Machine-learning estimates, not calculations

Calculations on orthorhombic TiB(210) deposited on cubic CoSi(100) with ML-r2SCAN+rVV10 yield a work of separation W_sep of 4.51 J m-2. With ML-r2SCAN+rVV10, we obtain for cubic ZrRh3(110) deposited on cubic NiSi2(110) a work of separation W_sep of 4.47 J m-2. With ML-r2SCAN+rVV10, we obtain for orthorhombic Pb3O4(110) deposited on cubic CaF2(111) a work of separation W_sep of 0.3 J m-2. With ML-r2SCAN+rVV10, we obtain for I4/mmm In(001) on P42/mnm MoO2(001) a work of separation W_sep of 1.06 J m-2. With ML-r2SCAN+rVV10, we obtain for orthorhombic LiC(101) deposited on rhombohedral NaLuS2(10-14) a work of separation W_sep of 0.7 J m-2. With ML-r2SCAN+rVV10, we obtain for orthorhombic RuSb2(010) deposited on tetragonal Bi2O2Se(112) a work of separation W_sep of 0.63 J m-2. With ML-r2SCAN+rVV10, we obtain for P63/mmc Cr2AlC(0001) on I4/mcm CuAl2(211) a work of separation W_sep of 4.39 J m-2. With ML-r2SCAN+rVV10, we obtain for Im-3m Fe(111) on Fm-3m Ag(111) a work of separation W_sep of 2.4 J m-2.